{"compound": "Mn2ZrSmCe", "space_group": "Pmm2, #25", "method": "ML-r²SCAN", "lowest Drude plasma frequency [eV]": 1.3}
{"compound": "SnPtZn2", "space_group": "I-4m2, #119", "method": "ML-r²SCAN", "lowest Drude plasma frequency [eV]": 5.5}
{"compound": "Cu2BaMg3Y3", "space_group": "P-62m, #189", "method": "ML-r²SCAN", "lowest Drude plasma frequency [eV]": 2.4}
{"compound": "Np2RhKS4", "space_group": "Cmcm, #63", "method": "ML-r²SCAN", "lowest Drude plasma frequency [eV]": 0.3}
{"compound": "La2AuZn3", "space_group": "Pmm2", "method": "ML-r²SCAN", "lowest Drude plasma frequency [eV]": 3.2}
{"compound": "Pt2SrP2", "space_group": "I4/mmm, #139", "method": "ML-r²SCAN", "lowest Drude plasma frequency [eV]": 3.9}
{"compound": "V2TiTaPa2Mg6Cl12", "space_group": "P2/m, #10", "method": "ML-r²SCAN", "lowest Drude plasma frequency [eV]": 0.1}
{"compound": "CaNbPt2Ga2", "space_group": "P-3m1", "method": "ML-r²SCAN", "lowest Drude plasma frequency [eV]": 3.4}
{"compound": "Fe4Mn3Ge4", "space_group": "C2/m, #12", "method": "ML-r²SCAN", "lowest Drude plasma frequency [eV]": 2.7}
{"compound": "In5RhTi", "space_group": "P4/mmm, #123", "method": "ML-r²SCAN", "lowest Drude plasma frequency [eV]": 3.1}
{"compound": "ZnCo2V2", "space_group": "P4/mbm, #127", "method": "ML-r²SCAN", "lowest Drude plasma frequency [eV]": 2.1}
{"compound": "Pt2ZnRh4Y", "space_group": "P4/mmm, #123", "method": "ML-r²SCAN", "lowest Drude plasma frequency [eV]": 3.7}
{"compound": "Cu4Sc2YGe4", "space_group": "Immm, #71", "method": "ML-r²SCAN", "lowest Drude plasma frequency [eV]": 2.5}
{"compound": "NbCoCu", "space_group": "I4mm", "method": "ML-r²SCAN", "lowest Drude plasma frequency [eV]": 2.1}
{"compound": "Al7Cu3Co5Si", "space_group": "R3m, #160", "method": "ML-r²SCAN", "lowest Drude plasma frequency [eV]": 2.8}
{"compound": "TiCe4O4Se4", "space_group": "C2/m, #12", "method": "ML-r²SCAN", "lowest Drude plasma frequency [eV]": 0.3}
{"compound": "Bi11AlZr2Ba3", "space_group": "P4/mbm, #127", "method": "ML-r2SCAN+rVV10", "lowest Drude plasma frequency [eV]": 2.1}
{"compound": "SrPt2Ge2", "space_group": "Fddd", "method": "ML-r²SCAN", "lowest Drude plasma frequency [eV]": 3.0}
{"compound": "Pt7PdGe2Sb2", "space_group": "I4/mmm, #139", "method": "ML-r²SCAN", "lowest Drude plasma frequency [eV]": 2.7}
{"compound": "ordered Zr0.5Ti0.5Pt3", "space_group": "P63/mmc, #194", "method": "ML-r²SCAN", "lowest Drude plasma frequency [eV]": 1.8}
{"compound": "Co3Fe6V6Mg3N5", "space_group": "P-6m2, #187", "method": "ML-r²SCAN", "lowest Drude plasma frequency [eV]": 0.9}
{"compound": "Pt8Zn6YSr", "space_group": "P1, #1", "method": "ML-r²SCAN", "lowest Drude plasma frequency [eV]": 3.4}
{"compound": "LiLa2ZrFe3Ge5Rh2", "space_group": "P-4m2, #115", "method": "ML-r²SCAN", "lowest Drude plasma frequency [eV]": 1.3}
{"compound": "Ba2AsSn3", "space_group": "Fmmm", "method": "ML-r²SCAN", "lowest Drude plasma frequency [eV]": 2.4}
{"compound": "Fe3ScB2", "space_group": "I4/mmm, #139", "method": "ML-r²SCAN", "lowest Drude plasma frequency [eV]": 3.3}
{"compound": "BaMn2Zn3", "space_group": "P6/mmm", "method": "ML-r²SCAN", "lowest Drude plasma frequency [eV]": 2.8}
{"compound": "InNiLa", "space_group": "P-62m, #189", "method": "ML-r²SCAN", "lowest Drude plasma frequency [eV]": 2.7}
{"compound": "MoTiN2", "space_group": "Amm2, #38", "method": "ML-r²SCAN", "lowest Drude plasma frequency [eV]": 1.3}
{"compound": "Ga6MgSi2", "space_group": "P-62m, #189", "method": "ML-r²SCAN", "lowest Drude plasma frequency [eV]": 7.0}
{"compound": "La2MnAgC", "space_group": "P4/mmm", "method": "ML-r²SCAN", "lowest Drude plasma frequency [eV]": 2.4}
{"compound": "Mg13Sc2In3Ga4Rh6", "space_group": "P-6m2", "method": "ML-r²SCAN", "lowest Drude plasma frequency [eV]": 2.3}
{"compound": "GaZn3Y3", "space_group": "Imm2, #44", "method": "ML-r²SCAN", "lowest Drude plasma frequency [eV]": 2.3}